Estimated by a model fitted to DFT

Calculations on In substituting for Ga and a single As atom replacing Ga on neighbouring sites in wurtzite GaN (P63mc) with estimated HSE06 yield a binding energy (positive if they attract) (between neutral defects) of 0.12 eV.

With estimated HSE06, we obtain for the Ca_Hf-Ca_Hf complex in m-HfO2 (remark: shallow levels aren't counted) a ε(0/-1) referenced to the valence band edge of 1.07 eV.

Calculations on interstitially diffusing W carrying total charge +1 in Si (diamond-cubic) with surrogate r2SCAN yield a migration barrier of 1.76 eV.

Calculations on the C_N-P_B pair in bulk hexagonal BN with ML-predicted HSE06 yield a neutral complex dissociation energy of 3.04 eV.

Calculations on the interstitial Mo atom with charge +1 in Al2O3 (θ-phase) with surrogate r2SCAN yield a kinetic barrier to long-range diffusion of 0.61 eV.

Calculations on N at an interstitial site and Mg at a site normally held by Al side by side in wurtzite AlN with ML-predicted HSE06 yield a pair binding energy (Mg_Al(-1) + N_i(-1) → Mg_Al–N_i(-2)) of -0.37 eV.

With surrogate HSE06, we obtain for Zr on La's site next to a vacancy of O in rhombohedral LaAlO3 a binding energy (positive if they attract) (Zr_La(0) + v_O(0) → Zr_La–v_O(0)) of 0.19 eV.

With ML-predicted HSE06, we obtain for silver in place of one hafnium atom next to scandium on the hafnium site in HfZrO4 (Pc) (an ordered alloy) a binding energy (positive if they attract) (Ag_Hf(-3) + Sc_Hf(-1) → Ag_Hf–Sc_Hf(-4)) of -0.34 eV.

With estimated r2SCAN, we obtain for the interstitial Se atom in charge state +1 in Si3N4 (P63/m) (β-phase) an activation energy for migration of 0.32 eV.

With estimated HSE06, we obtain for C on Ge's site next to interstitial H in zinc-blende SiGe (F-43m) (an ordered alloy) a charge-neutral pair binding energy of 1.34 eV.

Calculations on the +2 state of O-site Se with an adjacent O vacancy in ZnO (P63mc) (wurtzite) with ML-estimated HSE06 yield an energy barrier for diffusion (excluding formation) of 1.84 eV.

Calculations on a complex of substitutional Cl on the O sublattice and a Sr atom occupying a Sc site in bixbyite Sc2O3 with estimated HSE06 (remark: shallow levels aren't counted) yield a ε(+1/0) referenced to the valence band edge of 0.67 eV.